Approximate values: calculated results with some random noise added.

With exchange and correlation described by approximate r2SCAN, the lowest obtained energy ΔE_min at 4.68 Å defect spacing and charge -2, measured from the closest-pair configuration for a Mg atom occupying a Zn lattice site next to the Zn vacancy (MgZn–VZn) in InGaZnO4 (IGZO) (P2/m, an ordered alloy) is about 0.10 eV.
For reference, the approximate PBE0 trap level Et − Ev (+1/0) for a Zn atom occupying an In lattice site next to a F interstitial (Zn_In–F_i) in c-indium oxide (remark: Zn_In–F_i(+1) can rearrange into a lower defect; Zn_In–F_i(0) can rearrange into a lower defect; the host may rearrange around Zn_In–F_i(0); Zn_In–F_i can rearrange into a lower defect) is about 0.6 eV.
For the E_mig for 3D diffusion of diffusion of Zn-site Cu via Zn vacancies in ZnTe (zinc telluride) (charge state -2, unpaired electrons: 1) (remark: At the lowest form or the saddle a carrier is only weakly bound, and spreads over much of the supercell), approximate r2SCAN yields 1.27 eV.
With the approximate r2SCAN functional, the upper-bound estimate of the three-dimensional migration energy barrier for diffusion of Hf-site Zr via Hf vacancies in polar orthorhombic hafnium oxide (charge state -4) (remark: The r2SCAN search in 96 sites also met a path whose top is at only about 2.3 eV) works out to 4.24 eV.
For reference, the approximate r2SCAN free energy change per solute atom on segregation from the bulk to grain boundaries for nickel in gold at 550 K is -0.2 eV.
Here the trap depth Ec − Et (0/-1) for an Al atom occupying a Ga lattice site next to a N atom occupying an O lattice site (AlGa–NO) in monoclinic gallium oxide is given by approximate HSE06 as about 1.79 eV.
For substitutional Si on the Al, Ga or In site at the In0.5Al0.5As/In0.5Ga0.5As(001) heterointerface (1.44×10¹⁴ per cm²), the bulk-to-interface segregation energy ΔE_seg (In0.5Al0.5As bulk reference) expected from approximate HSE06 is -0.21 eV.
We consider a Mg atom occupying a Si lattice site next to a N atom occupying a C lattice site (MgSi–NC) in 4H-silicon carbide, for which the approximate HSE06 trap level Et − Ev (+1/0) is 0.1 eV.
Within approximate HSE06, the E_mig for 3D diffusion for Ga migration by the interstitial mechanism in CaF2 (Fm-3m, fluorite-type, charge +1) comes to 1.17 eV.
In this work, the barrier height for holes going from the bottom layer to the top layer for the 2D heterostructure PtSTe/HfSSe (remark: this method failed a lab check: barrier for holes) at the approximate r2SCAN+rVV10 with HSE06 band edges level is about -1.1 eV.
The barrier height for electrons going from the first layer to the second layer that approximate HSE06 with spin–orbit coupling assigns to the ZnTe/In0.375Al0.625P0.25Sb0.75 interface, coherently strained to (110)-oriented GaSb (remark: this method failed a lab check: barrier for electrons) is -0.15 eV.
The Ea for diffusion that approximate r2SCAN assigns to Ru migration by the vacancy mechanism in Mo (Im-3m, bcc, on Mo's site, paired with a vacancy of Mo) is 3.8 eV.
The approximate r2SCAN functional places the lowest obtained energy ΔE_min at 5.06 Å defect spacing and charge 0, measured from the closest-pair configuration for a Cl atom occupying a S lattice site next to a Nb atom occupying a W lattice site (ClS–NbW) in tungstenite (tungsten disulfide) (P6_3/mmc) at about 0.4 eV.
We consider Fe_i diffusion in β-gallium oxide (charge state +3, unpaired electrons: 5), for which the approximate r2SCAN ΔEm ([0 1 0] direction) is 0.75 eV.
With exchange and correlation described by approximate r2SCAN with HSE06 band edges, the barrier height ΦBp for the IrGa/AlGaN2(0001) interface (remark: this method failed its lab check) is 2.33 eV.
The approximate HSE06 data give the metastable trap depth Ec − Et (0/-1) for F on O's site next to Si on Hf's site in HfO2 (Pca21) as about 1.2 eV.
